Q: What does ML-r2SCAN+rVV10 give for Zn2As2O6 (C2/m)?
A: The hole density of states mass is 2.93 m_e.